Surrogate-model predictions

formula	space group	system	functional	remark	result
rutile SnO2	P42/mnm	Sb-on-Sn substitution adjacent to one C atom in place of a host O atom	surrogate HSE06	-	charge-conserving binding energy for C_O(-1) + Sb_Sn(+1) → C_O–Sb_Sn(0) 0.91 eV
germanium	-	N substituting for Ge beside F in place of one Ge atom	ML-HSE06	-	binding energy of the neutral pair 2.57 eV
C	Fd-3m	substitutional F on the C site in the first coordination shell of one O atom in place of a host C atom	ML-HSE06	-	binding energy (positive if they attract) (F_C(+2) + O_C(+1) → F_C–O_C(+3)) 3.7 eV
hexagonal La2O3	-	interstitial S atom carrying total charge 0	ML-predicted r2SCAN	-	rate-limiting migration barrier 0.93 eV
diamond cubic Si	Fd-3m	interstitial Co atom as a nearest neighbour of a single O interstitial	ML-estimated HSE06	-	binding energy for all-neutral constituents 0.39 eV
GaAs	F-43m	sulfur migration by the interstitial mechanism, zinc-blende, charge -2	estimated r2SCAN	-	migration enthalpy 1.09 eV
monoclinic HfO2	P21/c	Nb_Hf-Zr_Hf complex	ML-HSE06	shallow levels aren't counted	+1/0 thermodynamic level (from VBM) 3.75 eV
w-AlN	-	complex of Sr on the Al site and Y substituting for Al	ML-estimated HSE06	shallow levels aren't counted	ε(+1/0) measured down from the conduction band edge 4.82 eV